{"formula": "In2Pt4Sr3", "sg": "C2/m, No. 12", "xc": "ML-DFT-r2SCAN", "elastic modulus c66 [GPa]": 26.8}
{"formula": "Pb4WGa3", "sg": "I4/mmm", "xc": "ML-DFT-r2SCAN", "elastic modulus c66 [GPa]": 22.8}
{"formula": "Mg2Ni2RhO6", "sg": "C2/m", "xc": "ML-r2SCAN+U", "elastic modulus c66 [GPa]": 76.2}
{"formula": "F6IrSr", "sg": "P-1, No. 2", "xc": "ML-DFT-r2SCAN", "elastic modulus c66 [GPa]": 25.3}
{"formula": "Zn3Cd2Co3F16", "sg": "P1", "xc": "ML-r2SCAN+U", "elastic modulus c66 [GPa]": 28.9}
{"formula": "FeIn2NiRh2Ta2", "sg": "P-4m2, No. 115", "xc": "ML-DFT-r2SCAN", "elastic modulus c66 [GPa]": 26.8}
{"formula": "B3MgTi", "sg": "Cmcm, No. 63", "xc": "ML-DFT-r2SCAN", "elastic modulus c66 [GPa]": 175.6}
{"formula": "NbS8SbSnTa", "sg": "Cm, No. 8", "xc": "ML-r2SCAN+rVV10", "elastic modulus c66 [GPa]": 25.2}
{"formula": "As4O20PtRu3", "sg": "Ama2, No. 40", "xc": "ML-DFT-r2SCAN", "elastic modulus c66 [GPa]": 52.8}
{"formula": "Sr6Mg3Zr2RuO18", "sg": "C2/m", "xc": "ML-DFT-r2SCAN", "elastic modulus c66 [GPa]": 73.8}
{"formula": "BaCr3La3O12Ti", "sg": "Pmmm, No. 47", "xc": "ML-r2SCAN+U", "elastic modulus c66 [GPa]": 113.7}
{"formula": "La2NP2Ru2", "sg": "C2/m, No. 12", "xc": "ML-DFT-r2SCAN", "elastic modulus c66 [GPa]": 68.8}
{"formula": "Ge7SSc4Sn2Te10", "sg": "Pmmm, No. 47", "xc": "ML-r2SCAN+rVV10", "elastic modulus c66 [GPa]": 43.6}
{"formula": "SrY2ScSe4", "sg": "P2/m", "xc": "ML-DFT-r2SCAN", "elastic modulus c66 [GPa]": 44.5}
{"formula": "Mo8W", "sg": "C2/m, No. 12", "xc": "ML-DFT-r2SCAN", "elastic modulus c66 [GPa]": 118.8}
{"formula": "LaMnAuAs2", "sg": "I-4m2", "xc": "ML-DFT-r2SCAN", "elastic modulus c66 [GPa]": 26.0}
{"formula": "Sc2Ti3In3Cu2", "sg": "Cm", "xc": "ML-DFT-r2SCAN", "elastic modulus c66 [GPa]": 59.9}
{"formula": "AgPd7Sb2", "sg": "I4/mmm, No. 139", "xc": "ML-DFT-r2SCAN", "elastic modulus c66 [GPa]": 48.3}
{"formula": "CuSbW", "sg": "Pnma, No. 62", "xc": "ML-DFT-r2SCAN", "elastic modulus c66 [GPa]": 58.2}
{"formula": "LuScAl", "sg": "P4mm", "xc": "ML-DFT-r2SCAN", "elastic modulus c66 [GPa]": 65.0}
{"formula": "BiLuO3", "sg": "Pnma, No. 62", "xc": "ML-DFT-r2SCAN", "elastic modulus c66 [GPa]": 67.8}
{"formula": "BaHo4O12Sr3", "sg": "P1, No. 1", "xc": "ML-DFT-r2SCAN", "elastic modulus c66 [GPa]": 62.7}
{"formula": "MnAg2Au6", "sg": "C2/m", "xc": "ML-DFT-r2SCAN", "elastic modulus c66 [GPa]": 38.4}
{"formula": "Co3B", "sg": "Pnma", "xc": "ML-DFT-r2SCAN", "elastic modulus c66 [GPa]": 129.4}